Estimates, from a fitted model

Columns: ML-estimated characteristic Debye temperature [K]; ML-estimated total thermal conductivity [W/(m K)]; ML-estimated hardness [GPa]; ML-estimated bulk modulus K [gigapascals]; ML-estimated volume per atom [Å³]
Ga4FeRh3 (#123): 370, 26.3, 5.4, 180, 13.49
Ca3In2Ge3Te12: 170, 0.60, 1.69, 28.0, 32.1
Hg3Sb4Te9: 150, 0.64, 0.63, 34.3, 31.4
Y3Zn: 240, 8.8, 1.19, 48.2, 27.8
MgNiO2: 730, 21.8, 8.1, 170, 9.21
CaIn12Os4: 240, 6.7, 4.17, 94, 21.9
La3Ge4Cd3: 270, 1.56, 3.37, 71, 24.1
LaNb4Si12: 580, 12.7, 10.7, 152, 15.76
lanthanum digermanide: 240, 13.7, 2.89, 71, 23.4
Mo2TiAlN2: 570, 11.3, 6.9, 234, 11.62
SmNi4Cd: 320, 23.7, 5.1, 130, 14.82
S0.3Ho0.7: 250, 5.7, 2.31, 73, 24.6
TbGaCu2: 270, 22.5, 4.03, 94, 16.71
CeNi0.792Pt0.008Bi2.03 (#129): 180, 5.6, 2.21, 68, 26.0
V0.88Ta0.12: 340, 21.9, 2.85, 163, 14.32
GeBiTe3: 160, 0.71, 0.96, 34.9, 32.2